Estimates, from a fitted model

# ML-estimated Debye characteristic temperature [kelvins]; ML-estimated compression modulus [gigapascals]; ML-estimated average atomic volume [Å³ per atom]
AgIn<sub>2</sub>Te<sub>3.64</sub>S<sub>0.36</sub>, 156 30 32
Nb0.85Sc0.15Ir2B2, 316 290 11.7
CaMg2In0.2Au0.8, 251 47 24
Cl3 Mn1, 209 15 23
ZrRhSi, 399 180 15.9
Pr<sub>0.99</sub>La<sub>0.01</sub>OI, 201 37 26
Al18 O3 W2, 447 120 15.3
Mo4 Os2 Te8, 172 45 24